Surrogate-model predictions

Task: estimate the ML-estimated r2SCAN+rVV10 result for Pnnm FeP2(101) on F-43m CdS(100).
Answer: W_sep 1.59 J m-2

Q: What does ML-estimated r2SCAN+rVV10 give for PrSF(001) [P4/nmm] on a copper zinc germanium selenide (001) [I-42m] substrate?
A: The W_sep is 0.85 J m-2.

Task: estimate the ML-estimated r2SCAN+rVV10 result for niobium nitride (10-10) [P-6m2] on a lithium(100) [Im-3m] substrate.
Answer: W_sep 1.83 J m-2

Q: What does ML-estimated r2SCAN+rVV10 give for CuAl(001) [C2/m] on a rubidium fluoride (100) [Fm-3m] substrate (remark: this method failed a lab check: work of separation)?
A: The W_sep is 0.68 J m-2.

Q: What does ML-estimated r2SCAN+rVV10 give for VIr₃(110) [Pm-3m] on a zinc telluride (110) [F-43m] substrate (remark: this method failed a lab check: work of separation)?
A: The W_sep is 2.14 J m-2.

Task: estimate the ML-estimated r2SCAN+rVV10 result for CoPt(100) [P4/mmm] on a B₁₃C₂(01-15) [R-3m] substrate.
Answer: W_sep 3.73 J m-2

Q: What does ML-estimated r2SCAN+rVV10 give for Fd-3m LiGa(111) on R-3m PdCoO2(0001)?
A: The W_sep is 3.18 J m-2.

Q: What does ML-estimated r2SCAN+rVV10 give for Hf₅Ge₃(10-10) [P6₃/mcm] on a SRO(010) [Pnma] substrate?
A: The W_sep is 4.92 J m-2.